Formula; Space group; Method; Reflectance at a wavelength of 650 nm [%]
orthorhombic Ca₅Mg₆GeIr₂Pd₂; Pnma; ML-r²SCAN; 59.8
orthorhombic Sr₂Pd₅Si₄; Fmmm; ML-r²SCAN; 52.9
hexagonal Tb₂Mg₆In₃; P6̄2m; ML-r²SCAN; 60.4
tetragonal Ca₂Ni₄ZnSb₃; P4̄m2; ML-r²SCAN; 54.1
tetragonal Y₂Ir₄SnSi₃; P4̄m2; ML-r²SCAN; 52.9
Ta3PdN4; Pm-3m; ML-r²SCAN; 72.0
cubic YIr; Pm3̄m; ML-r²SCAN; 69.4
tetragonal Ni₄Pd₅Zn; P4/mmm; ML-r²SCAN; 68.5